# Machine-learning estimates for known or invented materials

## amorphous B7Co76Nb9Zr8 alloy
ML-r²SCAN results
remark: a learned potential made the glass
ΔE_form: 0.02 eV/atom

## monoclinic K2 S2 Se1 Ti1 (P2/c)
ML-r2SCAN+rVV10 results
isotopically pure average lattice thermal conductivity at 300 K (r2SCAN, BTE): 0.80 W/(m K)

## tetragonal Ca2 Cs1 Rb1 Sb2 (P4mm), temperature: 300
ML-r2SCAN+rVV10 results
isotopically pure average lattice thermal conductivity at 300 K (r2SCAN, BTE): 1.23 W/(m K)

## orthorhombic Ge1 P1 Zr3 (Cmcm)
ML-r²SCAN results
estimated band-gap energy: 0.00 eV

## KBaZnMn2As3 (P4/nmm)
ML-r2SCAN+rVV10 results
heat of formation: -0.82 eV/atom

## hexagonal Ti (P63/mmc), dilute solid solution of hafnium
ML-r²SCAN results
ΔH_sol (elemental solute reference): 0.19 eV

## monoclinic Ag4 Ga4 In3 Zn2 (C2/m)
ML-r²SCAN results
bulk elastic modulus: 66 GPa

## a-Ta0.45Al0.3Si0.25O2.075
ML-r²SCAN results
remark: a learned potential made the glass
energy of formation per atom: -2.98 eV/atom

## orthorhombic Ag4 Ga6 Ni26 Zr1 (Cmmm)
ML-r²SCAN results
estimated band-gap energy: 0.00 eV

## rhombohedral Bi3 Sn8 (R-3m)
ML-r2SCAN+rVV10 results
heat of formation: 0.10 eV/atom

## Y4AlSbS9 (Aea2), Al migration by the interstitial mechanism, charge: 1, path: the easiest
ML-r2SCAN on a learned potential's paths results
migration energy ΔEm: 0.95 eV

## orthorhombic In6 Mg16 Mn2 Pt1 Ti4 (Cmmm)
ML-r²SCAN results
ωp: 2.38 eV